ML-r²SCAN with HSE06 band edges gives Zr_La in SrLaGa3O7 (Cmm2) (growth conditions giving the lowest defect formation energy) (remark: further charges may be stable) a formation energy E_f of the defect with charge -1 for a Fermi level at the top of the valence band of 6.79 eV.
ML-r²SCAN+rVV10 with HSE06 band edges gives Se_F in AsSeF (P21/m) (growth conditions giving the lowest defect formation energy) (remark: further charges may be stable) a formation energy E_f of the defect with charge -1 for a Fermi level at the top of the valence band of 2.00 eV.
ML-r²SCAN with HSE06 band edges gives V_O in Cu2WO4 (Fddd) (growth conditions giving the lowest defect formation energy) (remark: further charges may be stable) a formation energy E_f of the defect with charge -1 for a Fermi level at the top of the valence band of 4.51 eV.
ML-r²SCAN+rVV10 with HSE06 band edges predicts that O_S in SnGe2S6 (C2/c) (growth conditions giving the lowest defect formation energy) (remark: further charges may be stable) has a formation energy E_f of the defect with charge -1 for a Fermi level at the top of the valence band of 3.37 eV.